Machine-learning estimates, not calculations

formula, case, functional, "energy lowering upon pairing, Zr_La(+1) + Cr_i(0) → Zr_La–Cr_i(+1) [eV]"
rhombohedral perovskite LaAlO3, Cr_i defect paired with the Zr-on-La substitution at nearest-neighbour distance, ML-predicted HSE06, 0.75